Formula, Functional, Remark, Ideal work of separation [J/m^2]
P4/nmm LaOF(100) on Cm AlGa3N4(010) [wurtzite (11-20)], ML-r2SCAN+rVV10, this method failed a lab check, 1.46
P63/mmc Mg(0001) on Cmcm NiB(111), ML-r2SCAN+rVV10, this method failed a lab check, 2.37
rhombohedral Al2O3(01-12) covered by hexagonal Nb5N6(10-12), ML-r2SCAN+rVV10, this method failed a lab check, 1.74
cubic LuIr2(111) covered by tetragonal Hf3Si2(100), ML-r2SCAN+rVV10, this method failed a lab check, 5.02
cubic AlAs(110) covered by tetragonal Mo2N(001), ML-r2SCAN+rVV10, this method failed a lab check, 1.78
rhombohedral Ba3As2O8(01-15) covered by tetragonal ZrS(001), ML-r2SCAN+rVV10, this method failed a lab check, 0.70
rhombohedral RbNdO2(0001) covered by hexagonal NbSi2(0001), ML-r2SCAN+rVV10, this method failed a lab check, 0.34
cubic Na3OCl(100) covered by orthorhombic Ir2Si(001), ML-r2SCAN+rVV10, this method failed a lab check, 1.93